Surrogate-model predictions (not first-principles results).

At the ML-r2SCAN+rVV10 level, C5H12AlN (P21/c) (remark: without LO-TO splitting) shows a top optical phonon of 3161 cm-1. According to ML-r2SCAN+rVV10, CdIn4P4Se (R3m) (remark: without LO-TO splitting) has a top optical phonon of 332 cm-1. According to ML-r2SCAN+rVV10, KAgBiCl6 (C2) (remark: without LO-TO splitting) has a top optical phonon of 274 cm-1. At the ML-r²SCAN level, SrCa2F7 (Cm) (remark: without LO-TO splitting) shows a top optical phonon of 413 cm-1. At the ML-r2SCAN+rVV10 level, Cs2CaHgF6 (Fm-3m) (remark: without LO-TO splitting) shows a top optical phonon of 467 cm-1. At the ML-HSE level, GeBa2Te4 (I-42d) (remark: without LO-TO splitting) shows a top optical phonon of 206 cm-1. According to ML-r2SCAN+U, CuSbAuO4 (Imma) (remark: without LO-TO splitting) has a top optical phonon of 675 cm-1. According to ML-r²SCAN, Y6AlGaSe12 (Pm) (remark: without LO-TO splitting) has a top optical phonon of 359 cm-1. At the ML-HSE level, Al2Si2NiO8 (Imm2) (remark: without LO-TO splitting) shows a top optical phonon of 1054 cm-1. According to ML-r²SCAN, Zr2V3Ru (P63/mmc) (remark: without LO-TO splitting) has a top optical phonon of 325 cm-1. At the ML-r2SCAN+rVV10 level, CsCeSiS4 (P2221) (remark: without LO-TO splitting) shows a top optical phonon of 569 cm-1. At the ML-r²SCAN level, Rb4Nb2Si8O23 (P-1) (remark: without LO-TO splitting) shows a top optical phonon of 1191 cm-1. According to ML-r²SCAN, Ca6LaZn3As4Pt2 (Cmcm) (remark: without LO-TO splitting) has a top optical phonon of 255 cm-1. According to ML-r2SCAN+rVV10, Sr5CaBr12 (C2/m) (remark: without LO-TO splitting) has a top optical phonon of 188 cm-1. According to ML-r2SCAN+U, Ta3Cr(PO4)6 (P-43m) (remark: without LO-TO splitting) has a top optical phonon of 1294 cm-1. According to ML-r²SCAN, AgMgAsS3 (Cc) (remark: without LO-TO splitting) has a top optical phonon of 384 cm-1.